* zinc metal (space group Im3̄m, No. 229), dilute Sr dopant: ML-r²SCAN enthalpy of dissolution of the solute from its elemental form 1.01 eV
* Pt (space group Fm-3m), dilute Ti solute: ML-r²SCAN enthalpy of dissolution of the solute from its elemental form -4.15 eV